# Values estimated by a neural network for real and hypothetical materials

[ML-r2SCAN+rVV10] Y6BiAs3P2 [C2/m]: plasma energy = 1.90 eV
[ML-r2SCAN with HSE06 band edges] 4H-SiC(000-1)–GdSi interface (remark: this method failed a lab check; 4f levels left out): electron barrier height = 2.33 eV
[ML-r2SCAN on a learned potential's paths] Yb4Zr14O23 [Cmmm], O vacancy hopping, path: the easiest: migration energy = 1.45 eV
[ML-r2SCAN+rVV10 with HSE06 band edges] cubic C(110)/orthorhombic K2Se3(110): valence band step from the substrate to the film = -1.10 eV
[ML-HSE06 + spin-orbit coupling] GaSb/In0.25Al0.75As0.1875Sb0.8125 heterojunction, coherently strained to (001)-oriented InAs0.9375Sb0.0625 (remark: this method failed a lab check): valence band step from the second layer to the first layer = 0.39 eV
[ML-r2SCAN+rVV10 with HSE06 band edges] K(110)/CdF2(110) (fluorite structure): electron barrier height = -0.23 eV
[ML-r²SCAN] TaNi [P4/mmm], (100) slab: E_surf = 2.85 J m-2
[ML-r2SCAN+rVV10] orthorhombic PtSi(011)/tetragonal InGaP2(100) [zincblende (110)] (remark: this method failed a lab check): W_sep = 1.52 J m-2
[ML-r²SCAN] BiYCl6 [R-3]: predicted bandgap energy = 4.36 eV
[ML-r²SCAN] amorphous Al81Mg19 oxide (remark: a learned potential made the glass): DC dielectric constant = 8.6
[ML-r2SCAN+D3] amorphous Ge13Te79Se8 (remark: a learned potential made the glass): formation energy = 0.07 eV/atom
[ML-GGA-PBEsol] Ni(PaO3)2 [P-1], (01-2) slab: ionisation energy = 6.18 eV